spinel ZnSc2S4, Hf dopant on a Sc site by ML-DD-RSH-CAM (remark: further charges may be stable) -> transition level above valence band (+1/0) 2.0 eV
cubic HgRh2Se4 (#227), La dopant on a Hg site by ML-r2SCAN with HSE06 band edges (remark: further charges may be stable) -> transition level above valence band (+1/0) 1.0 eV
CdY2O4 (Cmcm), Fe on Y's site by ML-r2SCAN with HSE06 band edges (remark: further charges may be stable) -> transition level above valence band (+1/0) 1.1 eV
tetragonal ScVO4 (#141), Te dopant on an O site by ML-HSE06 (remark: further charges may be stable) -> transition level above valence band (+1/0) 2.7 eV